Surrogate-model predictions

Pd (111) deposited on NbGe<sub>2</sub> (0001) was studied in ML-estimated r²SCAN+rVV10, where its work of separation (WoS) equals 4.08 J/m^2. Ni<sub>3</sub>N (0001) deposited on MnIr (110) was studied in ML-estimated r²SCAN+rVV10, where its work of separation (WoS) equals 4.57 J/m^2. ZrIr<sub>3</sub> (110) deposited on Sn (100) was studied in ML-estimated r²SCAN+rVV10, where its work of separation (WoS) equals 3.72 J/m^2. Within ML-estimated r²SCAN+rVV10, FePt (101) deposited on CaMgC<sub>2</sub>O<sub>6</sub> (10-11) (remark: this method failed a lab check: work of separation) is found to have a work of separation (WoS) of 0.52 J/m^2. Li (110) deposited on Cu (110) was studied in ML-estimated r²SCAN+rVV10, where its work of separation (WoS) equals 2.21 J/m^2. Sb (0001) deposited on CoAl<sub>2</sub>O<sub>4</sub> (111) was studied in ML-estimated r²SCAN+rVV10 (remark: this method failed a lab check: work of separation), where its work of separation (WoS) equals 0.66 J/m^2. Ca (111) deposited on Tl (10-11) was studied in ML-estimated r²SCAN+rVV10, where its work of separation (WoS) equals 1.39 J/m^2. Within ML-estimated r²SCAN+rVV10, R-3m RbTbSe2(0001) on P3121 BiPO4(10-10) is found to have a work of separation (WoS) of 0.4 J/m^2. TiSi<sub>2</sub> (021) (Cmcm) deposited on Sn (101) was studied in ML-estimated r²SCAN+rVV10, where its work of separation (WoS) equals 1.51 J/m^2. Y<sub>2</sub>Ti<sub>2</sub>O<sub>7</sub> (110) deposited on ZnAl<sub>2</sub>S<sub>4</sub> (110) was studied in ML-estimated r²SCAN+rVV10, where its work of separation (WoS) equals 0.78 J/m^2. Pb (111) deposited on BeO<sub>2</sub>H<sub>2</sub> (011) was studied in ML-estimated r²SCAN+rVV10 (remark: this method failed a lab check: work of separation), where its work of separation (WoS) equals 0.3 J/m^2. MgSe<sub>2</sub> (100) deposited on BaCl<sub>2</sub> (100) was studied in ML-estimated r²SCAN+rVV10, where its work of separation (WoS) equals 0.72 J/m^2. Ca (110) deposited on Pt<sub>3</sub>Ge (112) was studied in ML-estimated r²SCAN+rVV10, where its work of separation (WoS) equals 3.8 J/m^2. Within ML-estimated r²SCAN+rVV10, BaNb<sub>4</sub>O<sub>6</sub> (001) deposited on Sr (10-10) is found to have a work of separation (WoS) of 2.21 J/m^2. Within ML-estimated r²SCAN+rVV10, Pm-3m VTc(111) on P42/mnm CrO2(101) is found to have a work of separation (WoS) of 3.55 J/m^2. Nb<sub>2</sub>C (011) deposited on CsPbCl<sub>3</sub> (100) was studied in ML-estimated r²SCAN+rVV10 (remark: this method failed a lab check: work of separation), where its work of separation (WoS) equals 1.55 J/m^2.